Estimated by a model fitted to DFT

Compound, Space group, System, Method, Remark, Result
alpha-alumina, -, iron–fluorine defect pair (Fe_{Al}–F_{O}), estimated HSE06, shallow levels aren't counted, transition level below conduction band (+2/+1) 7.48 eV
baddeleyite-type hafnium oxide, -, sodium–hydrogen defect pair (Na_{i}–H_{i}), ML-predicted HSE06, shallow levels aren't counted, transition level below conduction band (+2/0) 1.95 eV
monoclinic zirconia, -, oxygen–nitrogen defect pair (O_{i}–N_{i}), ML-predicted HSE06, shallow levels aren't counted, transition level below conduction band (+1/0) 2.93 eV
beta-silicon nitride, -, yttrium–silicon defect pair (Y_{Si}–Si_{N}), surrogate HSE06, shallow levels aren't counted, transition level below conduction band (0/-2) 1.84 eV
ordered Hf0.5Zr0.5O2, "Pc, #7", "yttrium–lutetium defect pair (Y_{Zr}–Lu_{Hf}), an ordered alloy", surrogate HSE06, shallow levels aren't counted, transition level below conduction band (0/-2) 4.56 eV
h-BN, P63/mmc, Si on B's site next to Ti on B's site, ML-estimated HSE06, shallow levels aren't counted, transition level below conduction band (+1/0) 2.55 eV
rhombohedral lanthanum aluminate, -, nickel–hafnium defect pair (Ni_{i}–Hf_{La}), surrogate HSE06, shallow levels aren't counted, transition level below conduction band (+3/+2) 3.16 eV
zinc-blende GaAs, F-43m, Zr on Ga's site next to a vacancy of Ga, ML-HSE06, shallow levels aren't counted, transition level below conduction band (-1/-2) 0.9 eV
hexagonal La2O3, P-3m1, Mg on La's site next to N on O's site, surrogate HSE06, shallow levels aren't counted, transition level below conduction band (+6/+4) 4.54 eV
IGZO, "P2/m, #10", "tin–lithium defect pair (Sn_{Ga}–Li_{Ga}), an ordered alloy", ML-estimated HSE06, shallow levels aren't counted, transition level below conduction band (+1/0) 2.57 eV
magnesium oxide, "Fm-3m, #225", lithium–carbon defect pair (Li_{Mg}–C_{Mg}), ML-predicted HSE06, shallow levels aren't counted, transition level below conduction band (+1/-1) 1.87 eV
sphalerite (zinc sulfide), -, pair made of vanadium at an interstitial site and zinc-site tantalum, surrogate HSE06, shallow levels aren't counted, transition level below conduction band (+1/0) 0.96 eV